Estimated by a model fitted to DFT

compound  system  method  remark  transition level above valence band (0/-1) [eV]
baddeleyite-type hafnium oxide  complex formed by Al substituting for Hf and a vacancy on the Hf sublattice (AlHf–VHf)  surrogate HSE  shallow levels aren't counted  1.23